At the ML-r2SCAN+rVV10 with HSE06 band edges level, a film of Nb2O5 (100) on CsCl (110) shows a barrier height for holes going from Nb2O5 to CsCl of -0.69 eV.

According to ML-r2SCAN+rVV10, a-Ga0.26Sb0.28Te0.23Se0.23 (remark: a learned potential made the glass) has an energy of formation ΔEf of -0.25 eV/atom.

At the ML-r²SCAN level, the Os3Ta–a-SiO2 interface (remark: a learned potential made the glass) shows an unrelaxed work of separation of 1.37 J/m2.

According to ML-r²SCAN, Al2 Ba6 N8 Ni3 (C2/m, monoclinic) has an effective mass of a hole (m*h) of 3.8 m_e.

At the ML-HSE level, Ca1 Ga2 H8 (Ccce, orthorhombic) shows an estimated band gap of 5.00 eV.

At the ML-r2SCAN+rVV10 level, Sc2Ga4CoAsP6 (I4/mmm) shows a formation energy per atom of -0.53 eV/atom.

At the ML-r²SCAN level, LaCaLi (P4/nmm) shows a modulus of elasticity in shear of 11.5 GPa.

At the ML-r²SCAN level, amorphous silicon yttrium tantalum oxynitride (Y/(Si+Y+Ta) = 0.29, Ta/(Si+Y+Ta) = 0.13, N/(N+O) = 0.4) (remark: a learned potential made the glass) shows an estimated E_gap (incl. tail states) of 2.89 eV.